Ac4 Cu1 O7 (No. 12), point defect Va(O), in the growth that favours it most by ML-r2SCAN with HSE06 band edges (remark: further charges may be stable) -> formation energy with the Fermi level at midgap 0.58 eV
Ca3BiSb (Pmmn), interstitial Sb, in the growth that favours it most by ML-r2SCAN with HSE06 band edges (remark: further charges may be stable) -> formation energy with the Fermi level at midgap 2.00 eV